tetragonal LaCuOS (001) on a hexagonal BN (0001) substrate was studied in ML-r²SCAN+rVV10 with HSE06 band edges, where its valence band offset (LaCuOS relative to BN) equals 2.51 eV.
A pair of Ti_Pd and Pd_Ti antisite defects in Pd3Ti2Sb (C2/m, #12) (charge: 0) was studied in ML-r²SCAN, where its total energy change on exchanging the positions of two nearby atoms equals 0.76 eV.